Values estimated by a neural network for materials that may not exist (not calculations)

When KYS$_{2}$(10$\bar{1}$4) with a PtCoO$_{2}$(01$\bar{1}$2) overlayer is calculated with ML-r2SCAN+rVV10 (remark: this method failed a lab check), the work of separation is 1.00 J m-2. When Au(100) with a WO$_{3}$(001) overlayer is calculated with ML-r2SCAN+rVV10 (remark: this method failed a lab check), the work of separation is 0.60 J m-2. We ran ML-r2SCAN+rVV10 on TiS$_{3}$(001) with a KYS$_{2}$(10$\bar{1}$1) overlayer (remark: this method failed a lab check) and found that its work of separation is 0.24 J m-2. When MgF$_{2}$(100) with a MgS(100) overlayer is calculated with ML-r2SCAN+rVV10 (remark: this method failed a lab check), the work of separation is 0.56 J m-2. When monoclinic BiNbO$_{4}$(11$\bar{1}$) with a RbTbSe$_{2}$(10$\bar{1}$4) overlayer is calculated with ML-r2SCAN+rVV10 (remark: this method failed a lab check), the work of separation is 0.83 J m-2. We ran ML-r2SCAN+rVV10 on NdBO$_{3}$(100) with a Pd$_{3}$S(001) overlayer, coincidence cell 2 (remark: this method failed a lab check) and found that its work of separation is 1.14 J m-2. We ran ML-r2SCAN+rVV10 on Pnma SnS(100) on Fm-3m HfN(100) (remark: this method failed a lab check) and found that its work of separation is 1.16 J m-2. We ran ML-r2SCAN+rVV10 on P42/mnm IrO2(101) on P4/nmm ZrS(001) (remark: this method failed a lab check) and found that its work of separation is 2.66 J m-2. We ran ML-r2SCAN+rVV10 on TaC(100) with a SrTe(100) overlayer (remark: this method failed a lab check) and found that its work of separation is 0.66 J m-2. When I4/mmm Dy2O2Te(101) on P63/mmc AuSn(0001) is calculated with ML-r2SCAN+rVV10 (remark: this method failed a lab check), the work of separation is 1.10 J m-2. When TiSi(210) with a Cr$_{2}$AlC(0001) overlayer is calculated with ML-r2SCAN+rVV10 (remark: this method failed a lab check), the work of separation is 4.41 J m-2. When MnPt(001) with an YSi(111) overlayer is calculated with ML-r2SCAN+rVV10 (remark: this method failed a lab check), the work of separation is 3.44 J m-2. We ran ML-r2SCAN+rVV10 on P-6m2 NbN(10-10) on Im-3 RhP3(100) (remark: this method failed a lab check) and found that its work of separation is 1.17 J m-2. We ran ML-r2SCAN+rVV10 on hexagonal CuInO$_{2}$(11$\bar{2}$0) with a SiSe$_{2}$(010) overlayer (remark: this method failed a lab check) and found that its work of separation is 0.38 J m-2. We ran ML-r2SCAN+rVV10 on AgAlSe$_{2}$(101) with a WB(001) overlayer (remark: this method failed a lab check) and found that its work of separation is 1.27 J m-2. We ran ML-r2SCAN+rVV10 on Pnma Nb2C(011) on F-43m GaP(110) (remark: this method failed a lab check) and found that its work of separation is 2.44 J m-2.